Surrogate-model predictions

Al(110)/LiZnN(100)
functional: ML-estimated r²SCAN+rVV10
remark: this method failed a lab check: work of separation
work of separation: 1.8 J m⁻²

Fm-3m Au(110) on P63/mcm Sc5Si3(10-10)
functional: ML-estimated r²SCAN+rVV10
work of separation: 3.6 J m⁻²

P63/mmc Tm(0001) on P-421c Pd4S(001)
functional: ML-estimated r²SCAN+rVV10
work of separation: 4.6 J m⁻²

P63/mmc Hf(10-11) on P212121 KAs(010)
functional: ML-estimated r²SCAN+rVV10
remark: this method failed a lab check: work of separation
work of separation: 1.6 J m⁻²

LiF(100)/BaTe(100)
functional: ML-estimated r²SCAN+rVV10
work of separation: 0.3 J m⁻²

trigonal GeO2(10-11)/AlN(10-10)
functional: ML-estimated r²SCAN+rVV10
work of separation: 1.9 J m⁻²

Bi(0001)/TiS2(0001)
functional: ML-estimated r²SCAN+rVV10
remark: this method failed a lab check: work of separation
work of separation: 0.5 J m⁻²

Ca(110)/CaZrO3(001)
functional: ML-estimated r²SCAN+rVV10
remark: this method failed a lab check: work of separation
work of separation: 1.1 J m⁻²

NiAs(10-11)/LuPd(100)
functional: ML-estimated r²SCAN+rVV10
work of separation: 3.7 J m⁻²

In(110)/YB12(100)
functional: ML-estimated r²SCAN+rVV10
work of separation: 1.9 J m⁻²

TiO2(100) (P4_2/mnm)/SrCuAs(10-10)
functional: ML-estimated r²SCAN+rVV10
work of separation: 0.6 J m⁻²

Pd13Te3(100)/Mo2N(001)
functional: ML-estimated r²SCAN+rVV10
work of separation: 3 J m⁻²

Zr3AlN(001)/Ti3AlN(110)
functional: ML-estimated r²SCAN+rVV10
work of separation: 3.7 J m⁻²

I41/a AgTcO4(001) on Pna21 CdP2(100)
functional: ML-estimated r²SCAN+rVV10
work of separation: 0.7 J m⁻²

Pm-3m HoRh(110) on I4/mcm Mo5Si3(110)
functional: ML-estimated r²SCAN+rVV10
work of separation: 3.5 J m⁻²

Nb5Si3(101)/Ta2O5(100)
functional: ML-estimated r²SCAN+rVV10
remark: this method failed a lab check: work of separation
work of separation: 2.3 J m⁻²

TiIr3(110)/ZrSi(010)
functional: ML-estimated r²SCAN+rVV10
work of separation: 4.8 J m⁻²

ZnO(10-10)/GdGaO3(110)
functional: ML-estimated r²SCAN+rVV10
work of separation: 1.9 J m⁻²

YZn(110)/CuBr(110)
functional: ML-estimated r²SCAN+rVV10
remark: this method failed a lab check: work of separation
work of separation: 1.8 J m⁻²

Immm LiC(101) on R-3m NaLuS2(10-14)
functional: ML-estimated r²SCAN+rVV10
work of separation: 0.7 J m⁻²

HfB2(0001)/RbErO2(10-14)
functional: ML-estimated r²SCAN+rVV10
remark: this method failed a lab check: work of separation
work of separation: 1.6 J m⁻²

BaSnO3(100)/K3OI(100)
functional: ML-estimated r²SCAN+rVV10
work of separation: 2.1 J m⁻²

Cu3Au(111) on VSi2(0001) (C40 structure)
functional: ML-estimated r²SCAN+rVV10
remark: this method has passed no lab check, and failed one on pairs that react
work of separation: 3.1 J m⁻²

CuAu(101)/Zr5Te4(110)
functional: ML-estimated r²SCAN+rVV10
work of separation: 1.5 J m⁻²

Ta(111)/ZrPtGe(001)
functional: ML-estimated r²SCAN+rVV10
work of separation: 4.7 J m⁻²

Ta(110) on RuB2(210) (ruthenium diboride structure)
functional: ML-estimated r²SCAN+rVV10
remark: this method has passed no lab check, and failed one on pairs that react
work of separation: 5 J m⁻²

Pd(001) coating on Ti-terminated Ti2AlN(0001) (211 MAX type)
functional: ML-estimated r²SCAN+rVV10
remark: this method has passed no lab check, and failed one on pairs that react
work of separation: 5.7 J m⁻²

P3121 IrGe4(10-10) on Pnma Pt3Ge2(001)
functional: ML-estimated r²SCAN+rVV10
work of separation: 2.1 J m⁻²

P-3m1 SrMg2As2(0001) on P63/mmc MoSe2(0001)
functional: ML-estimated r²SCAN+rVV10
work of separation: 0.4 J m⁻²

Fd-3m MgCu2(111) on Ibam V6Si5(110)
functional: ML-estimated r²SCAN+rVV10
work of separation: 3.3 J m⁻²

La(001) on TiO2(001) (anatase structure)
functional: ML-estimated r²SCAN+rVV10
remark: this method failed a lab check: a work of adhesion's change between two substrates
work of separation: 2.2 J m⁻²

Hf2N2S(01-11)/CaMgC2O6(10-11)
functional: ML-estimated r²SCAN+rVV10
work of separation: 0.4 J m⁻²